Crystal	Method	Remark	Ideal work of separation [J m⁻²]
two-layer Ta2FeS6	ML-r²SCAN+rVV10	this method failed a lab check	0.330
two-layer TaCoTe2	ML-r²SCAN+rVV10	this method failed a lab check	0.372
two-layer Ta2AgS4	ML-r²SCAN+rVV10	this method failed a lab check	0.404
bilayer NbRhCl4	ML-r²SCAN+rVV10	this method failed a lab check	0.235
two-layer PdTiS6	ML-r²SCAN+rVV10	this method failed a lab check	0.336
two-layer MoCu2S4	ML-r²SCAN+rVV10	this method failed a lab check	0.282
two-layer PbAs2Se4	ML-r²SCAN+rVV10	this method failed a lab check	0.323
two-layer GaGeTe	ML-r²SCAN+rVV10	this method failed a lab check	0.251
two-layer MgB2Te6	ML-r²SCAN+rVV10	this method failed a lab check	0.290
bilayer ThAs2	ML-r²SCAN+rVV10	this method failed a lab check	0.363
bilayer Na2CrS4	ML-r²SCAN+rVV10	this method failed a lab check	0.255
bilayer Sr2CuO2Br2	ML-r²SCAN+rVV10	this method failed a lab check	0.297